BaO-ended cubic perovskite-structured BaZrO3 (001)–Pb (001) interface by ML-r²SCAN+rVV10 (remark: this method failed a lab check) -> work of separation (WoS) 0.4 J/m²
largely disordered RuTl/HfO2 interface by ML-r2SCAN (remark: a learned potential made the glass) -> W_sep (unrelaxed) 0.6 J/m²
TiO2(100) slab in P42/mnm by ML-r2SCAN -> IP 7.8 eV
C15H14Br2N2O3 in P-1 by ML-r²SCAN+rVV10 -> estimated bandgap energy 2.7 eV
cubic CoGa (110) grown on face-centered cubic Rh (111) by ML-r²SCAN+rVV10 (remark: this method failed a lab check) -> work of interfacial separation 4.3 J/m²
Ge2ClF3 in P213 by ML-r2SCAN -> G-modulus 7 GPa
YWN3 in C2/c by ML-r²SCAN+rVV10 -> G-modulus 48 GPa
monolayer SnSe2 on CuZn(110) by ML-r²SCAN+rVV10 -> Wad (unrelaxed) 3.8 J/m²